Machine-learning estimates, not calculations

When a substitutional Be impurity neighboring a Cu interstitial in diamond (carbon) is calculated with ML-HSE, the binding energy (positive if they attract) (Be_C(-1) + Cu_i(+1) → Be_C–Cu_i(0)) is 3.17 eV.
When a Si dopant on an Al site neighboring an O interstitial in wurtzite aluminum nitride [P6₃mc, no. 186] is calculated with estimated HSE, the binding energy (positive if they attract) (Si_Al(+1) + O_i(0) → Si_Al–O_i(+1)) is 0.16 eV.
We ran ML-HSE on a Ca dopant on a Ga site neighboring a Nb dopant on a Ga site in wurtzite gallium nitride and found that its binding energy (positive if they attract) (between neutral defects) is 2.93 eV.
We ran estimated HSE on a Ga dopant on an In site neighboring a Na interstitial in bixbyite indium oxide [Ia3̄, no. 206] and found that its binding energy (positive if they attract) (Ga_In(0) + Na_i(+1) → Ga_In–Na_i(+1)) is 0.23 eV.